Surrogate-model predictions

## Cd(0001) on SrF2(111) (fluorite structure)
ML-r2SCAN+rVV10 results
remark: this method failed a lab check: a work of adhesion's change between two substrates
work of separation: 0.32 J/m²